Surrogate-model predictions

Within ML-estimated r2SCAN+rVV10, the Nb$_{4}$O$_{5}$(100)/CdAs$_{2}$O$_{6}$(10-11) interface (remark: this method failed a lab check: work of separation) is found to have a W$_{sep}$ of 3.6 J m-2.
Within ML-estimated r2SCAN+rVV10, the LaRh(010)/Ag$_{3}$AsSe$_{3}$(11-20) interface (remark: this method failed a lab check: work of separation) is found to have a W$_{sep}$ of 2 J m-2.